Output of a DFT surrogate for known or invented materials

## SiTeS (space group P21/c), interstitial Fe
an ML model of the study of a defect (r²SCAN+rVV10, against HSE06's band edges) results
remark: further charges may be stable
defect's formation energy in mid-gap, under the growth that favours it: 1.73 eV

## HfRu on Si(111)
ML-r²SCAN with HSE06 band edges results
remark: this method failed a lab check
electron barrier: 0.41 eV

## Rb2CuI2Br (space group Pnma)
ML-r²SCAN and r²SCAN+rVV10 results
electronic permittivity: 3.29

## GaAlZr$_{3}$Ca (space group Immm)
ML-DFT (r2SCAN) results
plasma frequency: 3.14 eV

## amorphous SiO2/HfO2 with an oxide layer of 75% Ag and 25% Sc
ML-DFT (r2SCAN) results
remark: a learned potential made the glass; this method failed a lab check; the HfO2 is largely crystalline
threshold shift: -0.853 V

## Pd$_{2}$ZrB(11$\bar{2}$0) slab (space group P6$_{2}$22)
ML-DFT (r2SCAN) results
work function: 4.07 eV

## Al$_{7}$Ca$_{7}$Ba$_{3}$Ge$_{4}$ (space group Pmmm)
ML-DFT (r2SCAN) results
mean linear thermal expansion at 300 K: 15.2 ppm/K

## AuPdLa$_{2}$ (space group Amm2)
ML-DFT (r2SCAN) results
formation energy: -0.87 eV/atom

## In$_{0.0625}$Al$_{0.3125}$Ga$_{0.625}$Sb/Al$_{0.3125}$Ga$_{0.6875}$P$_{0.6875}$Sb$_{0.3125}$, pseudomorphic on GaSb(001)
ML-HSE06 + SOC results
remark: this method failed a lab check
hole barrier from the first layer into the second: 0.16 eV

## Hf–Te–S glass (13 at.% Hf, 3 at.% Te and 84 at.% S)
ML-r²SCAN+rVV10 results
remark: a learned potential made the glass
density: 3.28 g/cm³

## bilayer Al$_{2}$Se$_{5}$
ML-r²SCAN+rVV10 results
remark: this method failed a lab check
work of separation: 0.269 J/m²

## Ge–Sb–Te–Se glass (13 at.% Ge, 31 at.% Sb, 18 at.% Te and 38 at.% Se)
ML-hybrid DFT (HSE06) results
remark: a learned potential made the glass
estimated gap without tail states: 1.62 eV